Estimates for ideal, clean interfaces

| crystal | method | remark | work of separation [J/m^2] |
|---|---|---|---|
| TiAl(101) on N-ended Ta2N(11−21) (ε-Fe2N structure) | ML-predicted r2SCAN+rVV10 | this method has passed no lab check, and failed one on pairs that react | 3.38 |
| fcc palladium(111)/monoclinic arsenic telluride (201) stack | ML-predicted r2SCAN+rVV10 | this method failed a lab check: work of separation | 1.98 |
| rock-salt gadolinium antimonide (100)/NaTl-type LiGa(110) stack | ML-predicted r2SCAN+rVV10 | - | 1.27 |
| bcc niobium(110)/orthorhombic TaVO5(010) stack | ML-predicted r2SCAN+rVV10 | this method failed a lab check: work of separation | 2.29 |